Approximate values from a learned model for known or invented materials (not first-principles results):

ML-DFT-r2SCAN run on LiScZn14Pt4Au4 (#2) finished: resistivity times mean free path = 15.4 ×10⁻¹⁶ Ω m²
ML-DFT-r2SCAN run on intermetallic CaYPd (#12) finished: resistivity times mean free path = 21.5 ×10⁻¹⁶ Ω m²